All results below come from a machine-learned surrogate that estimates what the named method would give; none is a calculation or measurement. Some random noise has been added.

The value we adopt for the ML-estimated r2SCAN+rVV10 work of separation (relaxed separated slabs minus the joined interface, per unit area, with the impurity on its preferred side) of the TiAl(101)/baddeleyite-type HfO2(-111) junction incorporating 1.1e15 H atoms per square centimetre (remark: this method failed a lab check: a work of adhesion's change between two substrates) is 0.7 J/m2.
ML-estimated r2SCAN puts the relaxed work of separation (cost per unit area of detaching the film, with the impurity on the more favourable face) for the CuZn(110)/La2O3(0001) (A-type sesquioxide structure) interface with 5.3e14 atoms/cm² of O (remark: not checked against measurements) at 1.4 J/m².
In the ML-estimated r2SCAN+rVV10 description of Ag(111)/Mo-ended Mo2B(001) (CuAl2 structure) with Mg at 6.5 atoms per nm² between film and substrate (remark: this method has passed no lab check, and failed one on pairs that react), the film-substrate work of separation (including relaxation, with the impurity remaining on the surface where it is more stable) is 2.6 J/m2.
With exchange and correlation described by ML-estimated r2SCAN, the interfacial work of separation (both surfaces relaxed, impurity retained by the one that binds it more strongly) for an overlayer of Sb(0001) on C-ended W2C(110) (ζ-Fe2N structure) with O at a coverage of 1/2 ML at the buried interface (remark: not checked against measurements) is 0.49 J/m2.
